Machine-learning estimates, not calculations

ML-r²SCAN+rVV10 gives a Nb3Sn(100) [Pm-3n]/MoP(10-10) [P-6m2] stack a work of separation of 3.44 J/m². ML-r²SCAN+rVV10 predicts that a LaCu2(0001) [P6/mmm]/Lu(0001) [P6_3/mmc] stack has a work of separation of 3.2 J/m².